Estimates for ideal, clean interfaces

- Fm-3m LaTe(100) on P-62m Pd2Si(0001): ML-r2SCAN+rVV10 interfacial work of separation 1.83 J/m²
- P-31c Ti6O(0001) on Im-3m Mo(111): ML-r2SCAN+rVV10 interfacial work of separation 4.82 J/m²
- bcc chromium(100)/orthorhombic RbO(001) stack: ML-r2SCAN+rVV10 (remark: this method failed a lab check: work of separation) interfacial work of separation 0.34 J/m²
- tetragonal Ti5Si4(001)/cubic BaNbO3(100) stack: ML-r2SCAN+rVV10 interfacial work of separation 2.52 J/m²
- cubic YPt3(110)/cubic Nb3Al2C(110) stack: ML-r2SCAN+rVV10 interfacial work of separation 5.32 J/m²
- rhombohedral perovskite LaCuO3(10-14)/cubic LuRh2(110) stack: ML-r2SCAN+rVV10 interfacial work of separation 4.81 J/m²
- P63/mmc Ta3AlC2(0001) on Pm-3m Ba3SnO(100): ML-r2SCAN+rVV10 interfacial work of separation 2.04 J/m²
- cubic cobalt aluminide (110)/tetragonal pentamolybdenum trisilicide (110) stack: ML-r2SCAN+rVV10 interfacial work of separation 4.01 J/m²
- rhombohedral BiAlO3(11-20)/tetragonal Ga2AsP(100) [zincblende (110)] stack: ML-r2SCAN+rVV10 interfacial work of separation 1.52 J/m²
- hexagonal nickel arsenide (10-10)/indium monoselenide (0001) [P63/mmc] stack: ML-r2SCAN+rVV10 (remark: this method failed a lab check: work of separation) interfacial work of separation 0.27 J/m²
- B2 LiTl(111)/H-phase Ti2AlN(0001) stack: ML-r2SCAN+rVV10 interfacial work of separation 2.55 J/m²
- Pnnm CuSe2(010) on P-3m1 CaMg2N2(0001): ML-r2SCAN+rVV10 (remark: this method failed a lab check: work of separation) interfacial work of separation 0.73 J/m²
- hexagonal Pd2Ge(11-21)/orthorhombic scandium monosilicide (001) stack: ML-r2SCAN+rVV10 interfacial work of separation 2.94 J/m²
- rhombohedral potassium lutetium sulfide (0001)/tetragonal La2Pd2O5(100) stack: ML-r2SCAN+rVV10 interfacial work of separation 0.69 J/m²
- P63/mmc Be(10-11) on P4/mbm Nb3B2(111): ML-r2SCAN+rVV10 interfacial work of separation 4.25 J/m²
- tetragonal Ca4As2O(101)/β-Li3Sb(111) stack: ML-r2SCAN+rVV10 interfacial work of separation 1.02 J/m²